## triclinic SnV7TaLu3O24 (space group P1)
ML-HSE results
predicted energy gap: 2.37 eV